Values estimated by a neural network for materials that may not exist (not first-principles results)

ML-DFT-r2SCAN run on Mg8NiGa2 in Immm finished: elastic modulus (E) = 70 GPa
ML-DFT-r2SCAN run on MgFeRhCo in I-4m2 finished: B/G = 2.14
ML-r2SCAN+rVV10 run on a-Ca38P15In47 (remark: a learned potential made the glass) finished: average bond length d_avg = 3.090 Å
ML-r2SCAN+U shifted to the HSE06 gap run on Ba2MnSi2O7 in P-421m finished: predicted absorption onset relative to the band gap = 0.936 eV
ML-r2SCAN+rVV10 run on Li2O(110) (antifluorite type) covered by Pd(001) (remark: this method failed a lab check) finished: wetting angle = 110 °
ML-r2SCAN shifted to the HSE06 gap run on V6Ni11GeO28 in #2 finished: n(589 nm) = 2.32
ML-r2SCAN+U run on Ba2SrMnGe2O9 in #4 finished: energy difference from the first conduction band to the next with the same spin = 0.02 eV
ML-DD-r2SCANH with spin-orbit coupling run on CuZn2SbTe4 in #1 finished: energy by which the lowest direct gap exceeds the band gap with the DD-r2SCANH functional = 0.172 eV